Surrogate-model predictions

bixbyite In2O3 (space group Ia-3), interstitial Cu atom immediately neighbouring Si occupying one In site by ML-predicted HSE06 -> complex binding energy with E_F at the conduction band's bottom 0.36 eV
litharge-type SnO, extra F atom between lattice sites immediately neighbouring Ti at a site normally held by Sn by ML-estimated HSE06 -> binding energy for E_F pinned at mid-gap 0.21 eV
monoclinic HfO2, Cd_Hf-Zr_Hf complex by surrogate HSE06 (remark: shallow levels aren't counted) -> transition level above valence band (0/-1) 1.1 eV
zinc-blende ZnS, one Ga atom in place of a host Zn atom directly beside the Ga_Zn substitutional defect by surrogate HSE06 (remark: shallow levels aren't counted) -> (+2/0) level measured from the valence band maximum 2.58 eV
cubic ZnSe, Ca on Zn's site next to Ni on Zn's site by ML-HSE06 -> binding energy (positive if they attract) (Ca_Zn(0) + Ni_Zn(-1) → Ca_Zn–Ni_Zn(-1)) 0.09 eV
crystalline InGaZnO4, with Ga and Zn ordered in rows, nearest-neighbor pair of fluorine at an oxygen site and barium in place of one indium atom by surrogate HSE06 -> charge-conserving binding energy for Ba_In(+1) + F_O(+1) → Ba_In–F_O(+2) 0.2 eV
zinc-blende ZnTe, +2 state of vacancy-mediated W_Zn (V_Zn partner) by ML-estimated HSE06 -> hopping barrier for long-range diffusion 1.85 eV
silicon, Au replacing a Si atom next to Zn at a Si site by surrogate HSE06 (remark: shallow levels aren't counted) -> transition level above valence band (0/-1) 0.38 eV
GaP (space group F-43m), Co migration by the interstitial mechanism, zinc-blende, charge +1 by ML-r2SCAN -> migration barrier 0.66 eV
bixbyite Sc2O3, nearest-neighbor pair of W in place of one Sc atom and a Mg_Sc substitution by ML-estimated HSE06 (remark: shallow levels aren't counted) -> -1/-2 level, VBM-referenced 5.4 eV
α-quartz SiO2 (space group P3221), complex of I substituting for O and Se in place of one O atom by ML-estimated HSE06 -> fixed-charge binding energy for I_O(0) + Se_O(0) → I_O–Se_O(0) 0.46 eV
fluorite CaF2, nearest-neighbour pair of the Mo_Ca substitutional defect and Y substituting for Ca by surrogate HSE06 (remark: shallow levels aren't counted) -> transition level above valence band (-1/-2) 8.81 eV